Estimated by a model fitted to DFT

zinc-blende InP [F-43m], Al on In's site next to interstitial N / surrogate HSE06 / binding energy (positive means attraction) for E_F at the VBM 0.44 eV
m-zirconium dioxide, complex formed by an interstitial Mn atom and a Sr dopant on a Zr site (Mn_i–Sr_Zr) / ML-HSE06 / binding energy (positive means attraction) for E_F at midgap 1.21 eV
zinc-blende SiGe, complex formed by an interstitial Mn atom and a missing Ge atom (Mn_i–v_Ge), chemically ordered alloy / ML-estimated HSE06 / binding energy (positive means attraction) for neutral pair from neutral constituents 2.93 eV
wurtzite aluminum nitride [P63mc], complex formed by a Si dopant on a N site and a Be dopant on an Al site (SiN–BeAl) / ML-HSE06 / binding energy (positive means attraction) for E_F at the CBM -0.17 eV
β-Si3N4 [P63/m], Al on Si's site next to K on Si's site / ML-estimated HSE06 / binding energy (positive means attraction) for neutral pair from neutral constituents 1.3 eV
wurtzite zinc oxide [P63mc], complex formed by an interstitial F atom and an Al dopant on a Zn site (F_i–Al_Zn) / surrogate HSE06 / binding energy (positive means attraction) for neutral pair from neutral constituents 2.7 eV
monoclinic gallium(III) oxide, complex formed by a Si dopant on an O site and an In dopant on a Ga site (SiO–InGa) / ML-HSE06 / binding energy (positive means attraction) for E_F at midgap -0.02 eV
α-aluminum oxide [R-3c], complex formed by a N dopant on an O site and a Ga dopant on an Al site (NO–GaAl) / ML-HSE06 / binding energy (positive means attraction) for (Ga_Al-N_O)⁺³ from Ga_Al⁰ + N_O⁺³ 0.23 eV
4H-silicon carbide, complex formed by a N dopant on a C site and a Hf dopant on a Si site (NC–HfSi) / estimated HSE06 / binding energy (positive means attraction) for neutral pair from neutral constituents 0.65 eV
diamond-cubic germanium, complex formed by substitutional Zn and substitutional I (ZnGe–IGe) / ML-predicted HSE06 / binding energy (positive means attraction) for (I_Ge-Zn_Ge)⁺¹ from I_Ge⁺³ + Zn_Ge⁻² 2.09 eV
hexagonal La2O3 [P-3m1], Nb on La's site next to interstitial Fe / estimated HSE06 / binding energy (positive means attraction) for (Nb_La-Fe_i)⁻² from Nb_La⁻² + Fe_i⁰ 1.04 eV
CuAu-I ordered GaInAs2 [P-4m2], complex formed by an interstitial Fe atom and a Si dopant on a Ga site (Fe_i–Si_Ga), chemically ordered alloy / ML-predicted HSE06 / binding energy (positive means attraction) for (Si_Ga-Fe_i)⁺¹ from Si_Ga⁺¹ + Fe_i⁰ 0.06 eV
zinc-blende GaP [F-43m], K on Ga's site next to interstitial N / ML-predicted HSE06 / binding energy (positive means attraction) for E_F at midgap 0.69 eV
cubic yttria [Ia-3], complex formed by an interstitial Fe atom and a Cl dopant on an O site (Fe_i–Cl_O) / surrogate HSE06 / binding energy (positive means attraction) for (Cl_O-Fe_i)⁻¹ from Cl_O⁻¹ + Fe_i⁰ 0.5 eV
C [Fd-3m], In on C's site next to P on C's site / surrogate HSE06 / binding energy (positive means attraction) for (In_C-P_C)⁺² from In_C⁺¹ + P_C⁺¹ -1.01 eV
wurtzite gallium nitride [P63mc], complex formed by an interstitial Li atom and a Si dopant on a Ga site (Li_i–Si_Ga) / surrogate HSE06 / binding energy (positive means attraction) for (Si_Ga-Li_i)⁺² from Si_Ga⁺¹ + Li_i⁺¹ -0.5 eV
InGaZnO4 (IGZO) [P2/m], complex formed by antisite Zn on the Ga sublattice and a Nb dopant on an In site (ZnGa–NbIn), chemically ordered alloy / surrogate HSE06 / binding energy (positive means attraction) for E_F at the CBM 0.69 eV
2H-tungsten diselenide, complex formed by a Ti dopant on a W site and a Si dopant on a Se site (TiW–SiSe) / surrogate HSE06 / binding energy (positive means attraction) for (Si_Se-Ti_W)⁻² from Si_Se⁻¹ + Ti_W⁻¹ -0.16 eV
monoclinic hafnia, complex formed by an interstitial Na atom and a N dopant on an O site (Na_i–N_O) / ML-HSE06 / binding energy (positive means attraction) for (N_O-Na_i)⁻² from N_O⁻¹ + Na_i⁻¹ 0.03 eV
cubic scandia, complex formed by a missing Sc atom and a Zn dopant on a Sc site (VSc–ZnSc) / ML-HSE06 / binding energy (positive means attraction) for (Zn_Sc-v_Sc)⁻¹ from Zn_Sc⁻¹ + v_Sc⁰ 0.6 eV
c-indium(III) oxide, complex formed by an interstitial Mn atom and an interstitial F atom (Mn_i–F_i) / surrogate HSE06 / binding energy (positive means attraction) for E_F at the CBM 0.58 eV
h-boron nitride, complex formed by an interstitial Co atom and a missing B atom (Co_i–v_B) / ML-HSE06 / binding energy (positive means attraction) for (v_B-Co_i)⁰ from v_B⁻¹ + Co_i⁺¹ 4.55 eV
HfZrO4 (HZO) [Pc], complex formed by a Ti dopant on a Zr site and an Al dopant on a Zr site (TiZr–AlZr), chemically ordered alloy / ML-predicted HSE06 / binding energy (positive means attraction) for E_F at the CBM -0.14 eV
MgO (magnesium oxide) [Fm-3m], complex formed by a Li dopant on a Mg site and an As dopant on a Mg site (LiMg–AsMg) / estimated HSE06 / binding energy (positive means attraction) for (As_Mg-Li_Mg)⁺¹ from As_Mg⁺² + Li_Mg⁻¹ 1.04 eV
zinc-blende GaAs [F-43m], In on Ga's site next to La on Ga's site / ML-predicted HSE06 / binding energy (positive means attraction) for (In_Ga-La_Ga)⁰ from In_Ga⁰ + La_Ga⁰ -0.03 eV
wurtzite BeO [P63mc], Y on Be's site next to a vacancy of O / ML-predicted HSE06 / binding energy (positive means attraction) for (Y_Be-v_O)⁻¹ from Y_Be⁻¹ + v_O⁰ 5.3 eV
zircon-type hafnium silicate, complex formed by a Mo dopant on a Hf site and an Ag dopant on a Hf site (MoHf–AgHf) / ML-estimated HSE06 / binding energy (positive means attraction) for E_F at midgap 0.66 eV
alpha-tin monoxide, complex formed by an Y dopant on a Sn site and a Sc dopant on a Sn site (YSn–ScSn) / ML-estimated HSE06 / binding energy (positive means attraction) for (Sc_Sn-Y_Sn)⁺² from Sc_Sn⁺¹ + Y_Sn⁺¹ -0.13 eV
rhombohedral LaAlO3 [R-3c], Ba on La's site next to La on Al's site / ML-HSE06 / binding energy (positive means attraction) for (Ba_La-La_Al)⁺¹ from Ba_La⁰ + La_Al⁺¹ 0.47 eV
CaF2 [Fm-3m], C on F's site next to Zn on Ca's site / ML-predicted HSE06 / binding energy (positive means attraction) for (C_F-Zn_Ca)⁰ from C_F⁰ + Zn_Ca⁰ 1.72 eV
cubic BAs [F-43m], Sr on B's site next to Zn on B's site / ML-estimated HSE06 / binding energy (positive means attraction) for neutral pair from neutral constituents 1.14 eV